Formula; Symmetry; Theory; Result
Au8La2Ba; C2/m; ML-r2SCAN meta-GGA; abs. cross section per particle volume (small sphere in water, 700–1350 nm) 5.95 μm²/μm³
P2RuIrTi6; P-3m1; ML-r2SCAN meta-GGA; heat of formation with spin-orbit effects included -0.88 eV atom⁻¹